Rough figures, taken from calculations and perturbed at random

Formula; Symmetry; System; Functional; Remark; Result
sphalerite ZnSe; -; nearest-neighbor H_i–Cl_Se pair; approximate HSE06 hybrid DFT; -; pairing energy (positive if bound) for neutral pair from neutral constituents 2.57 eV
rutile TiO2; P42/mnm; Al on Ti's site next to Nb on Ti's site; approximate HSE06 hybrid DFT; sensitive to the host's soft mode; pairing energy (positive if bound) for Al_Ti⁰ + Nb_Ti⁺ -> (Al_Ti–Nb_Ti)⁺ 0.01 eV